{"compound": "Hf6In11Fe15B4", "space_group": "Cmmm", "method": "ML-DFT (r2SCAN)", "direction-averaged coefficient of linear thermal expansion (CLTE) at 300 K [ppm/°C]": 11}
{"compound": "YBeAlSe4", "space_group": "Imma", "system": "Y on Be's site", "method": "ML-hybrid DFT (HSE06)", "remark": "further charges may be stable", "transition level ε(+1/0) measured from the VBM [eV]": 1.2}
{"compound": "Ta3Sn12MoRu16", "space_group": "I4/mmm", "method": "ML-DFT (r2SCAN)", "bulk modulus B0 [GPa]": 212}
{"compound": "Ga(010)–Sr-terminated orthorhombic perovskite-type SrHfO3(010) interface", "method": "ML-r2SCAN+rVV10 with HSE06 band edges", "electron injection barrier [eV]": 2.0}
{"compound": "two-layer NbOsTe4", "method": "ML-r2SCAN+rVV10", "remark": "this method failed a lab check", "work of adhesion [J m-2]": 0.37}
{"compound": "Zn2BaRb2Te2Se2", "space_group": "P-1, No. 2", "method": "ML-hybrid DFT (HSE06)", "predicted E_gap [eV]": 2.6}
{"compound": "K2U3O14Se2", "space_group": "P-1, No. 2", "method": "ML-hybrid DFT (HSE06)", "predicted E_gap [eV]": 4.0}
{"compound": "Ta6IrAu intermetallic", "space_group": "Pm-3, No. 200", "system": "neutral vacant Ta site (Va_Ta), Ta-rich", "method": "ML-DFT (r2SCAN)", "formation enthalpy [eV]": 2.9}
{"compound": "MgZn4Al", "space_group": "Immm", "system": "(010) surface", "method": "ML-DFT (r2SCAN)", "electron work function [eV]": 4.3}
{"compound": "ZnBe4Se5", "space_group": "P21", "system": "Ti on Be's site", "method": "an ML model of the study of a defect (r2SCAN+rVV10, against HSE06's band edges, with one trapped carrier's self-interaction removed)", "remark": "further charges may be stable", "defect formation energy E_f (EF at midgap, most favorable chemical potentials) [eV]": 1.7}
{"compound": "Ba2SrSnSe4 (barium strontium tin selenide)", "space_group": "P2/m, No. 10", "method": "ML-r2SCAN+rVV10", "conduction-band effective mass [mₑ]": 0.4}
{"compound": "Ni31FeO32 (nickel iron oxide)", "space_group": "Pm-3m, No. 221", "system": "(100) surface plane, from the bulk band edges", "method": "ML-r2SCAN+U", "VBM depth below vacuum [eV]": 4.4}
{"compound": "NiB/Cd2SeTe(001) contact", "method": "ML-DFT (r2SCAN)", "interfacial energy γ [J m-2]": 1.0}
{"compound": "In6BeAs4Se4", "space_group": "P-42m, No. 111", "method": "ML-DFT (r2SCAN)", "remark": "without LO-TO splitting", "maximum zone-center phonon frequency (no LO-TO splitting) [1/cm]": 445}
{"compound": "Zn(0001) on B-ended TaB2(0001) (aluminium diboride structure)", "method": "ML-r2SCAN+rVV10", "remark": "this method failed a lab check", "interfacial work of separation [J m-2]": 1.5}
{"compound": "Pt(001)–lithiophosphate-type Li3PO4(110) interface", "method": "ML-r2SCAN+rVV10", "remark": "this method failed a lab check", "interfacial work of separation [J m-2]": 0.7}
{"compound": "Ag2ZnSrAs2O8", "space_group": "Cmcm, No. 63", "system": "(010) surface plane", "method": "an ML model of the study of adsorption in HSE06 (starting from r2SCAN's structures)", "adsorption energy E_ads of NH3 calculated with the HSE06 hybrid functional [eV]": -1.0}
{"compound": "Y4Rh9Ga5", "space_group": "R-3m", "method": "ML-DFT (r2SCAN)", "intraband plasma frequency [eV]": 3.2}
{"compound": "WRuHg2Zn2O10", "space_group": "Fmm2, No. 42", "method": "ML-r2SCAN+rVV10", "predicted E_gap [eV]": 0.4}
{"compound": "Bi2SnSe4 (bismuth tin selenide)", "space_group": "R-3m, No. 166", "method": "ML-r2SCAN and r2SCAN+rVV10", "electronic dielectric constant": 19}
{"compound": "In-doped Ta at 900 K", "method": "ML-DFT (r2SCAN)", "grain boundary segregation free energy [eV]": -0.3}
{"compound": "Zr2Ni/AlGaN2(000-1) contact", "method": "ML-r2SCAN with HSE06 band edges", "remark": "this method failed a lab check", "electron injection barrier [eV]": 1.4}
{"compound": "CaSr3N2Cl2", "space_group": "R-3m, No. 166", "method": "ML-r2SCAN and r2SCAN+rVV10", "electronic dielectric constant": 4.3}
{"compound": "Na5PaS5 (sodium protactinium sulfide)", "space_group": "C2/m, No. 12", "method": "ML-hybrid DFT (HSE06)", "predicted E_gap [eV]": 3.2}
{"compound": "BaAu3Al3 intermetallic", "space_group": "Cmce, No. 64", "method": "ML-DFT (r2SCAN)", "intraband plasma frequency [eV]": 3.7}
{"compound": "InAs/CdS0.6875Se0.125Te0.1875 heterostructure on a (001) GaSb substrate", "method": "ML-HSE06+SOC", "remark": "this method failed a lab check", "conduction band lineup (CdS0.6875Se0.125Te0.1875 measured from InAs) [eV]": 0.4}
{"compound": "non-crystalline S34Sb16Se16Si34", "method": "ML-r2SCAN+rVV10", "remark": "a learned potential made the glass", "formation energy E_f [eV atom⁻¹]": -0.4}
{"compound": "Cs2PbSn intermetallic", "space_group": "C2/c, No. 15", "system": "(021) surface plane", "method": "ML-r2SCAN+rVV10", "VBM depth below vacuum [eV]": 2.1}
{"compound": "AlSb0.9375As0.0625/InP0.5625As0.4375 heterostructure on a (001) InAs0.625P0.375 substrate", "method": "ML-HSE06+SOC", "remark": "this method failed a lab check", "conduction band lineup (InAs0.4375P0.5625 measured from AlAs0.0625Sb0.9375) [eV]": -1.0}
{"compound": "Al4SbP3", "space_group": "P-43m", "system": "Al migration by the interstitial mechanism, path: the easiest", "method": "ML-r2SCAN+rVV10 on a learned potential's paths", "barrier height for migration [eV]": 0.9}
{"compound": "CaMg3SiN4", "space_group": "I41/a", "system": "(103) surface, from the bulk band edges", "method": "ML-hybrid DFT (HSE06)", "VBM depth below vacuum [eV]": 4.2}
{"compound": "Ca3P2S8", "space_group": "P-3m1, No. 164", "system": "diffusion of interstitial Ca, ion charge: 2, path: the easiest", "method": "ML-r2SCAN on a learned potential's paths", "barrier height for migration [eV]": 0.6}